* Mg3V7N8 [I4/m]: ML-r2SCAN shear modulus 147 GPa
* Pd$_2$Cu$_4$Ti$_3$ [C2/m]: ML-r2SCAN shear modulus 54 GPa